Read every value below as a machine-learned estimate of what the stated method would give, not as a calculation or measurement. Some random noise has been added.

With exchange and correlation described by ML-predicted HSE06, the Eb (neutral defects, positive means attraction) for Fe on Ge's site next to interstitial Ru in zinc-blende SiGe (F-43m, an ordered alloy) is about 1.8 eV.
The interfacial segregation energy that ML-predicted r2SCAN assigns to the Ru_i defect at the interface of Ge(111) with an overlayer of Ni3Ge (remark: an idealized interface) is -2.58 eV.
Turning to interstitial Ru sitting between the LaGa2 film and the Si(110) surface (remark: an idealized interface), the ML-predicted r2SCAN segregation energy (energy change on moving the dopant from inside the semiconductor to its most stable interface site) amounts to -2.19 eV.
The ML-predicted r2SCAN+rVV10 number for the relaxed separation energy per unit area of the RuAl(110)/Y-ended aluminium diboride-type YB2(11-21) stack with 5.6 atoms/nm² of Ti between the layers (remark: this method has passed no lab check, and failed one on pairs that react) is 3.4 J/m2.
With exchange and correlation described by ML-predicted r2SCAN, the dopant segregation energy (positive if the dopant prefers the semiconductor interior to every interface site) for an extra Cu atom between lattice sites at the TaV2/Si(110) interface (remark: an idealized interface) is about -2.7 eV.
System: bixbyite-type Y2O3(110) covered first with 10.1 atoms of O per square nanometre and then with TiN(001) (remark: this method failed a lab check: a work of adhesion's change between two substrates); functional: ML-predicted r2SCAN+rVV10; relaxed interfacial work of separation: about 1.24 J/m2.
Note that the ML-predicted r2SCAN+rVV10 relaxed interfacial work of separation for Ag(111) bonded to Sr-ended orthorhombic perovskite-type SrHfO3(010) with B at a dose of 6.0e14 cm^-2 in between (remark: this method failed a lab check: a work of adhesion's change between two substrates) is about 1.5 J/m2.
In this work, the work of separation (relaxed separated slabs minus the joined interface, per unit area, with the impurity on its preferred side) for Mo(110) deposited over 7.4 atoms/nm² of Cl on rhombohedral perovskite-type LaAlO3(10-14) (remark: not checked against measurements) at the ML-predicted r2SCAN level is about 0.0 J/m2.
For a system consisting of an interstitial Hf atom at the plane of contact between LaGe and Si(100) (remark: an idealized interface), the ML-predicted r2SCAN bulk-to-interface transfer energy (dopant energy at the best interface site minus that in the semiconductor) is -2.0 eV.
In this work, the vacancy-dopant cluster binding energy (amount by which the neutral cluster lies below all its isolated neutral parts) for a monovacancy with two Sn and one Te substituted in its first shell in diamond cubic silicon (Fd-3m) at the ML-predicted HSE06 level is 4.5 eV.
What does ML-predicted HSE06 give for the binding energy (energy released on pairing) for neutral pair from neutral constituents of a pair made of the lithium interstitial and a phosphorus substitutional on fluorine in CaF2 (Fm-3m)? about 4.42 eV.
ML-predicted HSE06 | the Ru-Al pair (Ru_{Zn}–Alᵢ) in zinc-blende ZnS | pairing energy for neutral defects (positive = bound) | 3.2 eV
For the interfacial segregation energy (energy at the preferred interface site, taking the semiconductor interior as zero) of one N atom in an interstitial position at the plane of contact between YGe (CrB type) and Si(110) (remark: an idealized interface), ML-predicted r2SCAN yields -2.9 eV.
In the ML-predicted HSE06 description of a Sb–Co defect pair (Sb_W–Co_i) in 2H-tungsten disulphide, the Eb (positive = bound) for neutral pair from neutral constituents is about 1.03 eV.
For Ag(001) deposited over 9.2 atoms/nm² of Mg on ζ-Fe2N-type W2C(111) (remark: not checked against measurements), the relaxed adhesion energy (work per area to split the interface, minimized over which surface keeps the impurity) at the ML-predicted r2SCAN level of theory is 1.99 J/m2.
The binding energy (positive if they attract) (between neutral defects) for the C–S complex (C_{i}–S_{O}) in monoclinic HfO2, according to ML-predicted HSE06, is -0.1 eV.
